Estimated by a model fitted to DFT

{"formula": "zinc selenide", "case": "interstitial In diffusion, q = +3", "xc": "ML-r2SCAN", "migration barrier [eV]": 1.19}
{"formula": "hafnium oxide", "sg": "No. 14", "case": "interstitial Cr diffusion, monoclinic, q = +2", "xc": "estimated r2SCAN", "migration barrier [eV]": 2.91}
{"formula": "cuprous oxide", "sg": "No. 224", "case": "interstitial Ar diffusion, cuprite, q = 0", "xc": "surrogate HSE06", "migration barrier [eV]": 0.29}
{"formula": "scandium oxide", "sg": "No. 206", "case": "interstitial Cu diffusion, bixbyite, q = +1", "xc": "ML-estimated r2SCAN", "migration barrier [eV]": 0.85}
{"formula": "alumina", "sg": "No. 167", "case": "interstitial S diffusion, corundum, q = 0", "xc": "ML-r2SCAN", "migration barrier [eV]": 1.37}
{"formula": "Ag", "sg": "Fm-3m", "case": "F migration by the vacancy mechanism, fcc, on Ag's site, paired with a vacancy of Ag", "xc": "ML-estimated r2SCAN", "migration barrier [eV]": 0.7}
{"formula": "SiC", "sg": "F-43m", "case": "Ru migration by the vacancy mechanism, 3C, on Si's site, paired with a vacancy of Si, charge +4", "xc": "estimated HSE06", "migration barrier [eV]": 6.44}
{"formula": "aluminum arsenide", "case": "interstitial Ni diffusion, q = +2", "xc": "ML-estimated HSE06", "migration barrier [eV]": 0.83}